Calculated results with some random noise added

Hf0.5Zr0.5O2 in hafnia's polar orthorhombic form, with Hf and Zr in alternate (001) planes, vacancy on the Zr sublattice in the first coordination shell of substitutional W on the Hf site by approximate HSE06 (remark: a level of W_Hf–v_Zr may be missing) -> transition level above valence band (-2/-3) 2.91 eV